## RbSrZnCl<sub>5</sub> (space group C2/c, #15)
ML-r²SCAN+rVV10 results
crystal density: 2.83 g cm⁻³

## CsK<sub>2</sub>Br<sub>3</sub> (space group P-3m1, #164)
ML-r²SCAN with spin–orbit coupling results
spin-splitting parameter α of the valence band: 0.0000 eV Å

## C6H7BrO4 (space group P21)
ML-r²SCAN+rVV10 results
minimum lattice thermal conductivity: 0.87 W/(m·K)

## BaCaPuAu<sub>2</sub> (space group I4/mmm, #139)
ML-r2SCAN results
reflectivity (450 nm): 52.6 %

## Zr<sub>4</sub>NS (space group C2/m, #12)
ML-r2SCAN results
smallest principal value of unscreened ħω_p: 2.67 eV

## Cs<sub>3</sub>ZnBr<sub>5</sub> (space group Pnma, #62)
ML-r²SCAN+rVV10 results
phonon free energy F<sub>ph</sub>(200 K): -37.1 meV/atom

## AgZnAsO<sub>4</sub> (space group I-4, #82)
ML-r2SCAN results
effective d<sub>33</sub> along the optimum direction: 14.3 pC/N

## a-Sb-Bi-Te-Ge (32 at.% Bi, 19 at.% Te and 5 at.% Ge, balance Sb)
ML-r²SCAN+rVV10 results
remark: a learned potential made the glass
mean nearest-neighbour bond distance: 2.907 angstrom